Learned estimates of DFT results for real and hypothetical materials.

When monoclinic InPSe2O2 (C2) is calculated with ML-r2SCAN+rVV10 (remark: without LO-TO splitting), the highest zone-center phonon frequency is 1067 cm-1.

We ran an ML model of a dielectric-dependent hybrid with spin–orbit coupling on the β-Al0.75Ga1.25O3/β-Al1.25Ga0.75O3 interface on β-Al0.5In0.25Ga1.25O3(010) (remark: this method failed a lab check) and found that its electron barrier from the first layer into the second is 0.51 eV.

We ran ML-r2SCAN meta-GGA on monoclinic CsSn3P4Cl3O11 (P2_1/c) and found that its shear modulus is 10.7 GPa.

We ran ML-r2SCAN+U on the (01-1) face of triclinic gallium vanadate (P-1) and found that its surface energy is 0.67 J/m2.